Sn₂P₂Se₇ (P2/m)
functional: ML-r²SCAN
electronic permittivity by r2SCAN: 9.1

germanium diarsenide (GeAs₂) (Pmc2₁), As vacancy diffusion, ion charge: 2, path: the easiest
functional: ML-HSE06 on a learned potential's paths
migration barrier: 0.72 eV

PbSnO₃/Ba₀.₅Pb₀.₅Hf₀.₅Ti₀.₅O₃ heterojunction grown on PbTiO₃(001)
functional: an ML model of a dielectric-dependent hybrid + SOC
remark: this method failed a lab check
hole barrier from the first layer into the second: -0.12 eV

LaNdZr2O7 (Imma), at 300 K
functional: ML-r²SCAN
isotopically pure lattice thermal conductivity: 1.64 W/(m K)